Machine-learning estimates, not calculations

[ML-HSE06] monoclinic HfO2 (P21/c), Br_O-Ni_i pair (remark: shallow levels aren't counted): transition level for +6/+4 relative to the VBM = 0.14 eV
[ML-HSE06] α-quartz SiO2, complex of substitutional phosphorus on the oxygen sublattice and the oxygen vacancy: fixed-charge binding energy (q = -1) = 0.83 eV
[estimated r2SCAN] ZrO2 (P21/c), interstitial Mn atom carrying total charge +1, monoclinic: activation energy for migration = 2.78 eV